Learned estimates of DFT results for real and hypothetical materials (not simulated directly)

Formula; Space group; Theory; Result
tetragonal TaNb2O6; P4_2/mnm; ML-DFT (r2SCAN); ħω_p 2.2 eV
Hf3Pd4In; P4/mmm; ML-DFT (r2SCAN); ħω_p 4.5 eV
tetragonal Zr4Ta3C5N3; P4/mmm; ML-DFT (r2SCAN); ħω_p 5.6 eV
tetragonal Sr2Ni3Ga4Rh; P-4m2; ML-DFT (r2SCAN); ħω_p 4.1 eV
monoclinic Y6Ge2PS3; C2/m; ML-r²SCAN+rVV10; ħω_p 3.2 eV
Mn2Zn9; P21/c; ML-DFT (r2SCAN); ħω_p (r²SCAN) 3.2 eV
La4In3O; P2/c; ML-r²SCAN+rVV10; ħω_p 1.8 eV
orthorhombic Hf3Ti3Zn3AgN4; Cmcm; ML-DFT (r2SCAN); ħω_p 2.9 eV
orthorhombic PdPt6Sb2; Immm; ML-DFT (r2SCAN); ħω_p 4.1 eV
tetragonal Ta2GaAs3; P-4m2; ML-r²SCAN, from the Fermi surface; average plasma frequency 2.7 eV
orthorhombic Yb3Pt2Au9; Immm; ML-DFT (r2SCAN); ħω_p 3.3 eV
monoclinic Sr2Zn3Nb; Cm; ML-DFT (r2SCAN); ħω_p 2.5 eV
orthorhombic Au2DyPd2; Pmma; ML-DFT (r2SCAN); ħω_p 4.3 eV
hexagonal V12Ga3Sn2C6N; P-6m2; ML-DFT (r2SCAN); ħω_p 3.1 eV
Mn2CrSe6; C2/m; ML-r²SCAN+rVV10; ħω_p 2.2 eV
tetragonal ZrNbAl; I4_1md; ML-DFT (r2SCAN); ħω_p 3.0 eV